| Compound | Theory | Remark | Electron barrier [eV] |
|---|---|---|---|
| amorphous P0.8Ga0.2O1.5 on GaAs | ML-r2SCAN with hybrid band edges | a learned potential made the glass; this method failed a lab check | 3.57 |
| amorphous Al2O3 on Ga2AsP | ML-r2SCAN with hybrid band edges | a learned potential made the glass; this method failed a lab check | 1.88 |
| amorphous Si0.8Sc0.2O1.9/GaAs stack | ML-r2SCAN with hybrid band edges | a learned potential made the glass; this method failed a lab check | 3.57 |
| amorphous Al0.8Si0.2O1.37N0.15/4H-SiC stack | ML-r2SCAN with hybrid band edges | a learned potential made the glass; this method failed a lab check | 1.18 |